Estimated by a model fitted to DFT

1. hexagonal AuSn (101̄1)/bct In (001) junction: estimated r²SCAN+rVV10 work of separation 1.39 J/m²
2. defect chalcopyrite ZnAl₂Se₄ (001)/tetragonal Ga₂AsP (001) [zincblende (100)] junction: estimated r²SCAN+rVV10 work of separation 1.92 J/m²
3. rhombohedral LiCoO₂ (101̄4)/cubic MgAl₂O₄ (110) junction: estimated r²SCAN+rVV10 work of separation 1.28 J/m²
4. RhSi (001)–CuZn (110) interface: estimated r²SCAN+rVV10 (remark: this method has passed no lab check, and failed one on pairs that react) work of separation 2.62 J/m²
5. cubic LuS (100)/tetragonal Ba₃SiO₅ (001) junction: estimated r²SCAN+rVV10 (remark: this method failed a lab check: work of separation) work of separation 1.05 J/m²
6. trigonal La₂O₃ (0001)/orthorhombic LiC (011) junction: estimated r²SCAN+rVV10 work of separation 0.62 J/m²
7. monoclinic AlNbO₄ (001)/rhombohedral NaRhO₂ (0001) junction: estimated r²SCAN+rVV10 work of separation 0.71 J/m²
8. tetragonal YB₄ (001)/tetragonal WSi₂ (001) junction: estimated r²SCAN+rVV10 work of separation 3.27 J/m²